Machine-learning estimates, not calculations

film of P-AuBr(001) on hexagonal CdSe(10-10) / ML-r2SCAN+rVV10 / work of interfacial separation: 0.23 J/m²